{"formula": "a-Si18.5Al16.5Y2.4Ti2O43.7N17", "xc": "an ML model of a learned potential", "density [g/cm³]": 2.96}
{"formula": "β-Al1.25Ga0.75O3/β-Al1.5In0.25Ga0.25O3 on β-Al0.25Ga1.75O3(−201)", "xc": "an ML model of a dielectric-dependent hybrid+SOC", "remark": "this method failed a lab check", "hole barrier from the first layer into the second [eV]": -0.12}
{"formula": "orthorhombic BeCd2Se3", "sg": "Cmc2_1", "xc": "ML-r²SCAN+rVV10", "shear modulus [GPa]": 23.1}
{"formula": "Sr5Ga2N4", "sg": "Cmce", "xc": "ML-r²SCAN", "formation energy [eV/atom]": -0.75}
{"formula": "orthorhombic GaCaSi", "sg": "Pnma", "case": "(001)-oriented surface", "xc": "ML-r²SCAN+rVV10", "work function [eV]": 3.09}
{"formula": "Ge0.4375Si0.5625/Ge0.53125Si0.46875 heterojunction on Si0.75Ge0.25(001)", "xc": "ML-HSE06+SOC", "remark": "this method failed a lab check", "electron barrier from the first layer into the second [eV]": 0.04}
{"formula": "Tl2WO4", "sg": "C2/c", "xc": "ML-r²SCAN", "bulk modulus [GPa]": 23.2}
{"formula": "crystalline Ni3Ti on amorphous HfO2 with 4.5 O/nm² between them", "xc": "ML-r²SCAN", "remark": "a learned potential made the glass; this method failed a lab check", "effective work function [eV]": 4.32}
{"formula": "triclinic Co3O2F4", "sg": "P-1", "xc": "ML-r²SCAN+U", "hole mass [m_e]": 10.3}
{"formula": "tetragonal AgTl2LiS4", "sg": "I-4", "xc": "ML-r²SCAN+rVV10", "predicted band gap [eV]": 0.63}
{"formula": "rhombohedral Zr2ScO2", "sg": "R-3m", "case": "(11-26)-oriented surface", "xc": "ML-RPBE", "adsorption energy of H by RPBE [eV]": -0.98}
{"formula": "Sb in Ta at 850 K", "xc": "ML-r²SCAN", "free energy of segregation to grain boundaries [eV]": -0.68}
{"formula": "a-Al17.9Y9Si7.5Ta3O62.7", "xc": "ML-r²SCAN", "remark": "a learned potential made the glass", "formation energy [eV/atom]": -3.24}
{"formula": "CsLiBeH4", "sg": "P21/m", "case": "(001) surface, from the bulk band edges", "xc": "ML-r²SCAN", "ionization potential [eV]": 4.57}
{"formula": "tetragonal Bi3Ca5F", "sg": "I4/mcm", "case": "vacant Bi site, in the growth limit that most favours this defect", "xc": "ML-r²SCAN+rVV10 with HSE06 band edges", "remark": "further charges may be stable", "formation energy with Fermi level in mid gap [eV]": 0.90}
{"formula": "AlAs", "sg": "F-43m", "case": "Al and As on each other's sites, charge: 0", "xc": "ML-r²SCAN", "energy to exchange two nearby atoms [eV]": 4.83}
{"formula": "monoclinic CoVAl2Sr2O8", "sg": "Cc", "xc": "ML-r²SCAN+U and HSE06", "static dielectric constant": 12.4}
{"formula": "tetragonal Pt3Tm2Y5Se5", "sg": "P4/nmm", "xc": "ML-HSE06", "remark": "4f levels left out", "predicted band gap [eV]": 0.00}
{"formula": "Mo(C) alloy at 600 K", "xc": "ML-r²SCAN", "free energy of segregation to grain boundaries [eV]": -2.26}
{"formula": "a-Al21.3Si8.4Ti4.9Mg3.4O62", "xc": "ML-r²SCAN", "remark": "a learned potential made the glass", "formation energy [eV/atom]": -3.07}
{"formula": "monoclinic FeTeSO8", "sg": "C2", "xc": "ML-r²SCAN+U", "predicted band gap [eV]": 0.99}
{"formula": "orthorhombic bismuth trioxide (Bi2O3)", "sg": "Pccn", "case": "N substituting for O, in the growth limit that most favours this defect", "xc": "ML-r²SCAN with HSE06 band edges", "remark": "further charges may be stable", "formation energy with Fermi level in mid gap [eV]": 2.79}
{"formula": "BaTiO2(O2)", "sg": "P4bm", "xc": "ML-r²SCAN", "bulk modulus [GPa]": 86}
{"formula": "orthorhombic RhZr", "sg": "Pnma", "xc": "ML-r²SCAN", "mean linear thermal expansion at 300 K [ppm/K]": 8.2}
{"formula": "hexagonal yttrium orthoferrite (YFeO3)", "sg": "P6_3/mmc", "xc": "ML-r²SCAN+U, with HSE06's ε∞", "static dielectric constant": 21.3}
{"formula": "monoclinic HfZrO4(001) [ferroelectric hafnia (100)] on an orthorhombic SrGd2O4(001) substrate", "xc": "ML-r²SCAN+rVV10", "remark": "this method failed a lab check", "work of separation [J/m²]": 2.01}
{"formula": "R-3m Tl2O(0001) on P42/mnm MgF2(110)", "xc": "ML-r²SCAN+rVV10", "remark": "this method failed a lab check", "work of separation [J/m²]": 0.26}
{"formula": "amorphous Sb41Si9Ge6Te44", "xc": "ML-r²SCAN+rVV10", "remark": "a learned potential made the glass", "Young's modulus [GPa]": 23.0}
{"formula": "two-layer Zr2AsTe2 slab", "xc": "ML-r²SCAN+rVV10", "remark": "this method failed a lab check", "work of separation [J/m²]": 0.359}
{"formula": "C40-structured NbSi2(0001) covered by Sn(100)", "xc": "ML-r²SCAN+rVV10", "remark": "this method failed a lab check", "work of separation [J/m²]": 1.97}
{"formula": "tetragonal Zn2Pt3Fe", "sg": "P4/mmm", "xc": "ML-r²SCAN", "shear modulus [GPa]": 77}
{"formula": "non-crystalline Si0.78Al0.12Y0.1O1.89", "xc": "ML-r²SCAN+rVV10", "remark": "a learned potential made the glass", "formation energy [eV/atom]": -3.07}